# Predictions of a model fitted to DFT for possibly hypothetical materials (not first-principles results)

Task: estimate the ML-r2SCAN with HSE06 band edges result for an Y3Au2 contact to H-terminated diamond (110) (remark: this method failed a lab check).
Answer: barrier height ΦBn 4.22 eV

Q: What does ML-r2SCAN with HSE06 band edges give for a Zr3Cu4Si2 contact to O-terminated diamond (110) (remark: this method failed a lab check)?
A: The barrier height ΦBn is 3.52 eV.